Surrogate-model predictions for possibly hypothetical materials (not simulated directly)

crystal  space group  system  method  ΔE_f without atomic relaxation [eV]
TiRh  Cmmm  neutral Ti vacancy (VTi), under titanium-rich conditions  ML-DFT (r2SCAN)  2.40
La2CrO6  Pm  neutral La vacancy (VLa), under lanthanum-rich conditions  ML-DFT (r2SCAN)  15.5